Estimates, from a fitted model

Table. ML-estimated characteristic Debye temperature [K].
DyPb7Pd2 148
Ce2Ru3Si15 477
AuNb5 291
As2Co2Cs [No. 139] 246
Br2Nd 163
Al2Co 578
F11NbSr3 331
Se0.92Ni4As6Sn6 274
NaGeSe2 [P-1] 196
CeRh2Zn3 268
C2Rh15S15 347
EuAu0.33Cu0.67As 236
TaS1.88SnSe0.12 234
LuMgCo4 [F-43m] 315
GdHf3In6 235
Sr2K6P5 241
CePt1.51Ge0.49 203
LuAgAs2 239
AuGe3Hf 281
Ce2Ni1.36Co1.64 206
NaOs2P2 298
C4O3 260
NbTaV 274
Rh0.87Ru0.13 482
MnO9RhSr4 385
YbGaFe [Pnma] 248
Ir0.5394Al0.3906Te2 207
I5NaSn2 121
Yb2Ni3B5 438
CeOSb3 203
MgPr2Sn2 253
MoTiHf 249